Estimated by a model fitted to DFT

V3B4 (110)/barium zirconate (100) interface / ML-predicted r²SCAN+rVV10 (remark: this method failed a lab check: work of separation) / work per unit area to separate the interface into two free surfaces 2.42 J/m2
P21/m Pt6Si5(001) on Pm-3m PdCu3(100) / ML-predicted r²SCAN+rVV10 / work per unit area to separate the interface into two free surfaces 3.54 J/m2
Ti2Se (010)/TmMg (110) interface / ML-predicted r²SCAN+rVV10 / work per unit area to separate the interface into two free surfaces 2.51 J/m2
Zr2Ni (101)/silver copper sulfide (100) interface / ML-predicted r²SCAN+rVV10 (remark: this method failed a lab check: work of separation) / work per unit area to separate the interface into two free surfaces 2.99 J/m2